# Estimates from a network trained on simulations for known or invented materials

ML-r2SCAN+rVV10 shifted to the HSE06 gap run on Te2O2 [Aea2] finished: zero-frequency electronic birefringence Δn(0) = 0.4
ML-r2SCAN shifted to the HSE06 gap run on NaTa3O8 [P-4] finished: zero-frequency electronic birefringence Δn(0) = 0.05
ML-r2SCAN+U+rVV10 shifted to the HSE06 gap run on Mn(OH)I [C2/m] finished: zero-frequency electronic birefringence Δn(0) = 0.06
ML-r2SCAN+rVV10 shifted to the HSE06 gap run on KInS2 [P4/mbm] finished: zero-frequency electronic birefringence Δn(0) = 0.17